Surrogate-model predictions

Within estimated r2SCAN+rVV10, the orthorhombic Hf₃AlN (001)/tetragonal PbTiO₃ (100) interface (remark: this method failed a lab check: work of separation) is found to have an interfacial work of separation of 2.83 J/m2.
the monoclinic ZrSe₃ (001)/rhombohedral Sb₂Te₃ (0001) interface was studied in estimated r2SCAN+rVV10, where its interfacial work of separation equals 0.3 J/m2.
the cubic SrMg (100)/trigonal Li₂ZrF₆ (101̄0) interface was studied in estimated r2SCAN+rVV10 (remark: this method failed a lab check: work of separation), where its interfacial work of separation equals 0.37 J/m2.
the hexagonal YB₂ (112̄0)/trigonal Si₃N₄ (101̄0) interface was studied in estimated r2SCAN+rVV10 (remark: this method failed a lab check: work of separation), where its interfacial work of separation equals 2.91 J/m2.
the rock-salt CdO (100)/eulytite-type Bi₄Ge₃O₁₂ (100) interface was studied in estimated r2SCAN+rVV10, where its interfacial work of separation equals 0.52 J/m2.
the orthorhombic CoGe₂ (201)/tetragonal Pd₄S (100) interface was studied in estimated r2SCAN+rVV10, where its interfacial work of separation equals 3.18 J/m2.
Within estimated r2SCAN+rVV10, Fm-3m LiH(100) on P-43m Cu3TaS4(100) is found to have an interfacial work of separation of 0.75 J/m2.
Within estimated r2SCAN+rVV10, the D03 LaMg₃ (111)/fluorite-type NiSi₂ (110) interface is found to have an interfacial work of separation of 2.36 J/m2.
Within estimated r2SCAN+rVV10, Pnma TiSi(210) on C2/m CoGe(100) is found to have an interfacial work of separation of 2.89 J/m2.
Within estimated r2SCAN+rVV10, P4/nmm BaHfN2(001) on P63/mmc SrCuAs(10-10) is found to have an interfacial work of separation of 1.27 J/m2.
Pnma PtSi(011) on P63/mmc WSe2(0001) was studied in estimated r2SCAN+rVV10 (remark: this method failed a lab check: work of separation), where its interfacial work of separation equals 0.57 J/m2.
Within estimated r2SCAN+rVV10, the orthorhombic Mo₂C (101)/C15 PrMg₂ (111) interface is found to have an interfacial work of separation of 3.36 J/m2.
the hexagonal Nb₄AlC₃ (0001)/cubic Ti₂C (111) interface was studied in estimated r2SCAN+rVV10, where its interfacial work of separation equals 5.62 J/m2.
Within estimated r2SCAN+rVV10, the AlB2-type YSi₂ (112̄0)/fcc Pt (111) interface is found to have an interfacial work of separation of 3.93 J/m2.
Within estimated r2SCAN+rVV10, the tetragonal Mo₅Si₃ (101)/cubic HfW₂ (111) interface is found to have an interfacial work of separation of 5.53 J/m2.
Pm-3n Mo3Ge(100) on Im-3m Li(100) was studied in estimated r2SCAN+rVV10, where its interfacial work of separation equals 2.22 J/m2.